Surrogate-model predictions

formula  method  remark  work of separation [J/m²]
Pnma PdSi (011)/Pm-3m BaNbO3 (100) interface  estimated r²SCAN+rVV10  -  1.69
F-43m InP (111)B/P-3m1 SrZn2P2 (0001) interface  estimated r²SCAN+rVV10  -  1.15
R-3 Ba2BiSbO6(11-20) on R-3m KTbS2(10-14)  estimated r²SCAN+rVV10  -  0.67
C2/m NbTe2 (20-1)/P4_2/mnm CoF2 (101) interface  estimated r²SCAN+rVV10  this method failed a lab check: work of separation  0.39
Pnma PtSi (100)/Fm-3m LaH2 (111) interface  estimated r²SCAN+rVV10  -  2.5
Fm-3m Rh2P (111)/Cmc2_1 Al4CO4 (110) interface  estimated r²SCAN+rVV10  this method failed a lab check: work of separation  0.85
P6/mmm YCu5 (10-10)/Pnma NiGe (011) interface  estimated r²SCAN+rVV10  -  2.65
I4/mmm TiH2 (112)/P4mm BaTiO3 (100) interface  estimated r²SCAN+rVV10  this method failed a lab check: work of separation  2.13
Fm-3m Au (100)/R32 Ni3Se2 (11-20) interface  estimated r²SCAN+rVV10  -  2.64
I4/m Ti5Se4 (100)/Pbca ZnSb (010) interface  estimated r²SCAN+rVV10  this method failed a lab check: work of separation  0.62
Fm-3m Rb2Se (111)/Pnma YScO3 (110) interface  estimated r²SCAN+rVV10  -  0.82
Cmcm ZrTe5 (010)/I4/mcm TlInSe2 (100) interface  estimated r²SCAN+rVV10  this method failed a lab check: work of separation  0.18
Pbam Y4C5 (010)/Fm-3m DyH2 (111) interface  estimated r²SCAN+rVV10  -  2.24
Fd-3m LaRh2 (111)/Pm-3m TbHg (110) interface  estimated r²SCAN+rVV10  -  2.53
P4/mcc NbTe4 (100)/Cmcm FeAl6 (111) interface  estimated r²SCAN+rVV10  -  0.96
Ibam Ti6Ge5 (110)/P4/mbm Hf3Si2 (100) interface  estimated r²SCAN+rVV10  -  3.17